Output of a DFT surrogate for materials that may not exist (not calculations)

We ran ML-DFT-r2SCAN on the (111) surface of HfV4Mo (space group F-43m) and found that its surface energy is 2.6 J/m².

When amorphous In64Si28Ga8 oxide is calculated with ML-r2SCAN+rVV10 (remark: a learned potential made the glass), the Young modulus is 95 GPa.